1. amorphous W86Sb14 oxide: ML-r2SCAN+rVV10 (remark: a learned potential made the glass) gravimetric density 5.48 g/cc